A fitted model's guesses for known or invented materials.

| compound | symmetry | system | theory | surface energy [J/m²] |
|---|---|---|---|---|
| trigonal Na2S8Tm5 | P3, trigonal | (12-31) slab | ML-r2SCAN meta-GGA | 0.65 |
| hexagonal Hf3ScZr2 | P6mm, hexagonal | (10-10) slab | ML-r2SCAN meta-GGA | 1.89 |
| rhombohedral Ge3PtTh2 | R-3m, rhombohedral | (21-34) slab | ML-r2SCAN meta-GGA | 1.14 |
| tetragonal AuZr2 | I4/mcm, tetragonal | (310) slab | ML-r2SCAN meta-GGA | 1.73 |
| triclinic FNbO2 | P-1, triclinic | (100) slab | ML-r2SCAN meta-GGA | 0.45 |
| rhombohedral As3Cd4K | R-3m, rhombohedral | (0001) slab | ML-r2SCAN meta-GGA | 0.38 |
| orthorhombic FeO3Sc | Pnma, orthorhombic | (010) slab | ML-r²SCAN+U | 1.41 |
| monoclinic Bi3Se6Tb | P21/m, monoclinic | (100) slab | ML-r²SCAN+rVV10 | 0.39 |
| rhombohedral GaLa2Sn3 | R-3m, rhombohedral | (01-12) slab | ML-r2SCAN meta-GGA | 0.69 |
| tetragonal Cu6SbV | P4/nmm, tetragonal | (100) slab | ML-r2SCAN meta-GGA | 1.32 |
| cubic Nb4Se12Sr3 | Im-3m, cubic | (211) slab | ML-r2SCAN meta-GGA | 0.28 |
| Y2Cr3Ir | R-3m | (01-15) surface | ML-r2SCAN meta-GGA | 1.61 |
| monoclinic Au9LaPt3 | C2/m, monoclinic | (20-1) slab | ML-r2SCAN meta-GGA | 1.05 |
| rhombohedral AlIr4Si3 | R3, rhombohedral | (11-23) slab | ML-r2SCAN meta-GGA | 1.87 |
| W4Nb | R-3m | (01-12) surface | ML-r2SCAN meta-GGA | 3.52 |
| monoclinic MgNa2O4Pt | P2/c, monoclinic | (10-1) slab | ML-r2SCAN meta-GGA | 1.15 |
| hexagonal SrTe | P6422, hexagonal | (10-12) slab | ML-r²SCAN+rVV10 | 0.59 |
| tetragonal AlMg5 | I4/mcm, tetragonal | (101) slab | ML-r2SCAN meta-GGA | 0.73 |
| orthorhombic La4PbSb2 | Pbam, orthorhombic | (010) slab | ML-r²SCAN+rVV10 | 0.92 |
| orthorhombic Er5Na2Pd2Sc2 | Imm2, orthorhombic | (100) slab | ML-r2SCAN meta-GGA | 0.79 |
| cubic LuNbOs4Sc2 | Fd-3m, cubic | (331) slab | ML-r2SCAN meta-GGA | 2.62 |
| monoclinic P2PoSe2 | C2/m, monoclinic | (401) slab | ML-r²SCAN+rVV10 | 0.23 |
| orthorhombic Ba2GaSe5Sn | Cmc21, orthorhombic | (010) slab | ML-r²SCAN+rVV10 | 0.44 |
| cubic AgScSe2 | Fd-3m, cubic | (111) slab | ML-r2SCAN meta-GGA | 0.54 |
| hexagonal Cu4GaSn | P-6m2, hexagonal | (21-30) slab | ML-r2SCAN meta-GGA | 1.00 |
| AgAsS3 | C2/m | (11-2) surface | ML-r²SCAN+rVV10 | 0.27 |
| monoclinic CuSe4Y2 | P21/m, monoclinic | (11-1) slab | ML-r²SCAN+rVV10 | 0.66 |
| cubic GaIrRuZn | F-43m, cubic | (110) slab | ML-r2SCAN meta-GGA | 2.01 |
| Pt2Sc5 | C2/c | (001) surface | ML-r2SCAN meta-GGA | 1.44 |
| Ga8TaNb7O32 | Cm | (111) surface | ML-r2SCAN meta-GGA | 0.90 |
| rhombohedral MnSc2V3 | R-3m, rhombohedral | (10-17) slab | ML-r2SCAN meta-GGA | 1.79 |
| Cu(BrO3)2 | P21 | (100) surface | ML-r²SCAN+U+rVV10 | 0.33 |